Surrogate-model predictions for known or invented materials (not simulated directly)

Rb2TiCl6 [Fm-3m], (111) surface plane, from the bulk band edges by ML-r2SCAN+rVV10 -> ionisation energy 6.89 eV
NaFe(SO4)2 [C2/m], (101) surface, from the bulk band edges by ML-HSE06 -> ionisation energy 9.10 eV
RaSrMn2O6 [Cm], (001) surface plane, from the bulk band edges by ML-r2SCAN+U -> ionisation energy 4.16 eV
Li16Ta2ON8 [R-3], (0001) surface plane, from the bulk band edges by ML-r²SCAN -> ionisation energy 3.63 eV